Values estimated by a neural network for possibly hypothetical materials (not simulated directly)

BaMgZnSn2 (I-4m2) was studied in ML-r²SCAN, where its reflectance at the dip minimum equals 50 %.
MnRhHf₂ (Cmcm, no. 63) was studied in ML-r²SCAN, where its reflectance at the dip minimum equals 49 %.